# Estimates from a network trained on simulations for known or invented materials (not simulated directly)

| Formula | Functional | Remark | Schottky barrier height for electrons [eV] |
|---|---|---|---|
| VIr–AlAs(110) interface | ML-r2SCAN with HSE06 band edges | this method failed a lab check | 0.8 |
| ZrMo2–InP(001) interface | ML-r2SCAN with HSE06 band edges | this method failed a lab check | 0.3 |
| Fe2CuGe2–BeTe(110) interface | ML-r2SCAN with HSE06 band edges | this method failed a lab check | 1.7 |
| Sc3In–diamond(110) interface | ML-r2SCAN with HSE06 band edges | this method failed a lab check | 4.3 |
| ErS–AlN(000-1) interface | ML-r2SCAN with HSE06 band edges | this method failed a lab check; 4f levels left out | 2.0 |
| V3B2 on H-terminated diamond(110) | ML-r2SCAN with HSE06 band edges | this method failed a lab check | 4.8 |
| TiP–In2AsP(001) interface | ML-r2SCAN with HSE06 band edges | this method failed a lab check | 0.0 |
| Ni2Ge–AlGaN2(0001) interface | ML-r2SCAN with HSE06 band edges | this method failed a lab check | 1.9 |
| YSe–SiGe(001) interface | ML-r2SCAN with HSE06 band edges | this method failed a lab check | 0.8 |
| Zr3Si2–4H-SiC(0001) interface | ML-r2SCAN with HSE06 band edges | this method failed a lab check | 1.0 |
| LaZn on H-terminated diamond(110) | ML-r2SCAN with HSE06 band edges | this method failed a lab check | 4.1 |
| ScRu–CdZnTe2(001) interface | ML-r2SCAN with HSE06 band edges | this method failed a lab check | 0.5 |
| Hf2Si–β-Ga2O3(100) interface | ML-r2SCAN with HSE06 band edges | this method failed a lab check | 0.1 |
| Pt3Sn–AlP(001) interface | ML-r2SCAN with HSE06 band edges | this method failed a lab check | 0.8 |
| VPt–InAs(001) interface | ML-r2SCAN with HSE06 band edges | this method failed a lab check | -0.3 |
| La3Sn7–AlSb(110) interface | ML-r2SCAN with HSE06 band edges | this method failed a lab check | 0.9 |
| TiAl3 on GaP(110) | ML-r2SCAN with HSE06 band edges | this method failed a lab check | 1.1 |
| NiSb–GaN(0001) interface | ML-r2SCAN with HSE06 band edges | this method failed a lab check | 0.8 |
| La3In–F-terminated diamond(111) interface | ML-r2SCAN with HSE06 band edges | this method failed a lab check | 0.4 |
| Ni2Ga3–c-BN(110) interface | ML-r2SCAN with HSE06 band edges | this method failed a lab check | 2.6 |
| VGe2–3C-SiC(001) interface | ML-r2SCAN with HSE06 band edges | this method failed a lab check | 0.4 |
| PdAs2 on ZnO(000-1) | ML-r2SCAN with HSE06 band edges | this method failed a lab check | 1.0 |
| RhTe2–BeTe(001) interface | ML-r2SCAN with HSE06 band edges | this method failed a lab check | 2.3 |
| Zr2Si–AlN(0001) interface | ML-r2SCAN with HSE06 band edges | this method failed a lab check | 2.5 |